Surrogate-model predictions for possibly hypothetical materials (not calculations)

According to ML-r²SCAN+rVV10, the Mg (0001)/HfSe2 monolayer junction has an unrelaxed W_sep of 0.55 J/m^2. According to ML-r²SCAN+rVV10, the Fe (110)/MoSSe monolayer (S side down) junction has an unrelaxed W_sep of 1.65 J/m^2.